Estimates, from a fitted model

O2PdRb2 has an ML-estimated energy gap of 1.90 eV.
CaGeO4 has an ML-estimated volume per atom V₀ of 12.79 Å³.
K8Zn13.24Cu4.76Sb28 has an ML-estimated longitudinal sound velocity of 3.25 km s⁻¹.
Tb2Ni12N7 has an ML-estimated longitudinal sound velocity of 6.4 km s⁻¹.
Sc6Ti7 has an ML-estimated modulus of elasticity of 89 GPa.
CdZn2 has an ML-estimated C_33 of 62 GPa.
MgO0.05Te0.95 has an ML-estimated energy gap of 3.67 eV.
Al1.036Re0.229Ni0.687Pt0.046 has an ML-estimated linear thermal expansion coefficient of 14 10⁻⁶/K.
cubic LuMg7 (Fm-3m, #225) has an ML-estimated in-plane lattice constant of 8.78 Å.
FO7P2RbSi has an ML-estimated volume per atom V₀ of 12.79 Å³.
N20Nb3Ta15Zr3 has an ML-estimated modulus of elasticity of 432 GPa.
Rb24Si136 has an ML-estimated volume modulus of 79 GPa.